Note: every value here is a machine-learned estimate of the named method's result; none was calculated or measured. Some random noise has been added.

The value we adopt for the ML-estimated r2SCAN work of separation of an interface holding N at a coverage of 0.17 ML between Fe(110) and Pt-ended delafossite-type PtCoO2(0001) (remark: not checked against measurements) is about 4.73 J/m2.
The ML-estimated r2SCAN+rVV10 functional places the impurity-modified work of separation for the Zn(0001)/orthorhombic perovskite-type LaScO3(100) junction incorporating an amount of P equivalent to 0.59 ML (remark: this method failed a lab check: a work of adhesion's change between two substrates) at about 1.1 J/m2.
For reference, the ML-estimated r2SCAN work of adhesion (energy per area to part the interface into relaxed surfaces, leaving the impurity where the energy is lower) for Bi(0001) on WO3(001) (monoclinic tungsten trioxide structure) with 12.0 S atoms per square nanometre where the two meet (remark: not checked against measurements) is 0.1 J/m².
Applied to K2NiF4-type Sr2TiO4(001) coated with Ag(111), with 6.7e14 Cl atoms per square centimetre at the boundary (remark: this method failed a lab check: a work of adhesion's change between two substrates), ML-estimated r2SCAN+rVV10 gives the relaxed film-substrate work of separation as about 0.8 J/m2.
With exchange and correlation described by ML-estimated r2SCAN+rVV10, the relaxed work of separation (impurity left on the energetically preferred surface) for Li(110) deposited over an amount of F equivalent to 0.58 ML on rock salt-type ZrN(001) (remark: this method has passed no lab check, and failed one on pairs that react) is 1.4 J/m².
The ML-estimated r2SCAN+rVV10 relaxed work of adhesion for the TiN(001)/Ta2C(01-12) (anti-CdI2 structure) junction incorporating 5.9e14 atoms/cm² of Si (remark: this method has passed no lab check, and failed one on pairs that react) is 1.3 J/m².
Turning to a layer of Pt(111) on a substrate of SnO2(110) (rutile structure) with 1.6 Cr atoms per square nanometre sandwiched between them (remark: this method failed a lab check: a work of adhesion's change between two substrates), the ML-estimated r2SCAN+rVV10 relaxed interfacial work of separation amounts to about 1.87 J/m2.
Note on Pd(001) bonded to rock salt-type CaO(001) with 3.5 O atoms per square nanometre in between (remark: not checked against measurements): relaxed separation work (lower of the values for leaving the impurity on the film or on the substrate) with ML-estimated r2SCAN is 0.6 J/m2.
We consider NiAl(110) on Li2O(110) (antifluorite structure) with F at a coverage of 0.38 ML between them (remark: this method failed a lab check: a work of adhesion's change between two substrates), for which the ML-estimated r2SCAN+rVV10 relaxed separation energy per unit area is 1.6 J/m².
For the Pd(001)/SnO2(101) (rutile structure) interface after the addition of H at an areal density of 3.1 nm^-2 (remark: this method failed a lab check: a work of adhesion's change between two substrates), the work of separation (relaxed, with the impurity staying on whichever surface gives the lower energy) at the ML-estimated r2SCAN+rVV10 level of theory is 1.8 J/m².
In ML-estimated r2SCAN, the relaxed separation work (lower of the values for leaving the impurity on the film or on the substrate) associated with Re(0001) on molybdenum disilicide-type MoSi2(001) with a sheet density of 7.0e14 Zr atoms per cm² between them (remark: not checked against measurements) is 3.2 J/m2.
For Ru(0001)/B-ended aluminium diboride-type ScB2(11-21) with O at 0.55 monolayer coverage between film and substrate (remark: this method has passed no lab check, and failed one on pairs that react), the work of separation after relaxation at the ML-estimated r2SCAN+rVV10 level of theory is 1.3 J/m2.
In this work, the work of separation (relaxed, with the impurity staying on whichever surface gives the lower energy) for Ag(001) on HfO2(210) (polar orthorhombic hafnia structure) with a sheet density of 6.1e14 S atoms per cm² trapped beneath the film (remark: not checked against measurements) at the ML-estimated r2SCAN level is about 0.6 J/m².
The ML-estimated r2SCAN+rVV10 functional places the relaxed separation work for anti-anatase-type Mo2N(001) coated with Re(0001), with F at a coverage of 1/2 ML at the boundary (remark: this method has passed no lab check, and failed one on pairs that react) at 1.1 J/m².
The ML-estimated r2SCAN result for the relaxed separation work of an interface holding F at 1.33 monolayer coverage between Bi(0001) and baddeleyite-type ZrO2(001) (remark: not checked against measurements) is about 1.2 J/m².
In this work, the relaxed work of separation (cost per unit area of detaching the film, with the impurity on the more favourable face) for Pd(111) on rock salt-type TiN(001) with 4.5 atoms/nm² of C where the two meet (remark: not checked against measurements) at the ML-estimated r2SCAN level is 1.18 J/m2.
According to ML-estimated r2SCAN+rVV10, the relaxed separation work (lower of the values for leaving the impurity on the film or on the substrate) for the interface between Ru(0001) and rutile-type RuO2(110) containing an amount of Al equivalent to 1/3 ML (remark: this method has passed no lab check, and failed one on pairs that react) equals about 1.51 J/m².
